Task: estimate the ML-r2SCAN meta-GGA result for CsBa6Zr7O21 (R-3, no. 148).
Answer: formation energy per atom -3.4 eV/atom

Q: What does ML-r²SCAN+rVV10 give for P4O3 (R3m, no. 160)?
A: The formation energy per atom is -1.1 eV/atom.

Q: What does ML-r2SCAN meta-GGA give for GaMoBiO6 (P42nm, no. 102)?
A: The formation energy per atom is -1.8 eV/atom.

Q: What does ML-r²SCAN+U give for Sc2NbO5 (P1, no. 1)?
A: The formation energy per atom is -3.5 eV/atom.

Q: What does ML-r²SCAN+rVV10 give for Li5NbH12Pt2O14 (P1)?
A: The formation energy per atom is -1.5 eV/atom.

Q: What does ML-r2SCAN meta-GGA give for Rb3La3Ta4NbReO21 (P1, no. 1)?
A: The formation energy per atom is -3.0 eV/atom.

Q: What does ML-r2SCAN meta-GGA give for KGdI4 (Pbcm, no. 57)?
A: The formation energy per atom is -1.6 eV/atom.

Task: estimate the ML-r2SCAN meta-GGA result for Y3Sc2Ag3 (Immm, no. 71).
Answer: formation energy per atom -0.2 eV/atom

Task: estimate the ML-r2SCAN meta-GGA result for Mg5Cd4 (P-42m, no. 111).
Answer: formation energy per atom -0.1 eV/atom

Task: estimate the ML-r²SCAN+rVV10 result for V2SiSe5 (Cm).
Answer: formation energy per atom -0.8 eV/atom

Q: What does ML-r2SCAN meta-GGA give for TiTaCrRh (P4mm, no. 99)?
A: The formation energy per atom is -0.4 eV/atom.

Q: What does ML-r2SCAN meta-GGA give for CdThNb2O8 (C2, no. 5)?
A: The formation energy per atom is -3.0 eV/atom.

Task: estimate the ML-r2SCAN meta-GGA result for Hf2GaO (P63/mmc).
Answer: formation energy per atom -1.5 eV/atom

Task: estimate the ML-r2SCAN meta-GGA result for Cd3BeSe8 (R3, no. 146).
Answer: formation energy per atom -0.4 eV/atom

Task: estimate the ML-r2SCAN meta-GGA result for Rh4ScZn5 (P-3m1, no. 164).
Answer: formation energy per atom -0.5 eV/atom

Task: estimate the ML-r2SCAN meta-GGA result for Sc2Mg3Pt4 (C2/m, no. 12).
Answer: formation energy per atom -1.0 eV/atom